Estimates for ideal, clean interfaces

estimated r2SCAN+rVV10 predicts that antiperovskite Ti$_3$AlC(100)/tetragonal Ba$_3$TiS$_5$(001) (remark: this method failed a lab check: work of separation) has a W$_{sep}$ of 1.4 J m⁻². estimated r2SCAN+rVV10 gives tetragonal TaTe$_4$(100)/monoclinic Ga$_2$O$_3$(100) (remark: this method failed a lab check: work of separation) a W$_{sep}$ of 0.3 J m⁻². estimated r2SCAN+rVV10 predicts that α-Al(110)/rhombohedral KErTe$_2$(0001) (remark: this method failed a lab check: work of separation) has a W$_{sep}$ of 0.2 J m⁻². estimated r2SCAN+rVV10 gives hexagonal Pd$_2$Ge(10-10)/cubic antiperovskite Sr$_3$BiN(110) (remark: this method failed a lab check: work of separation) a W$_{sep}$ of 1.5 J m⁻².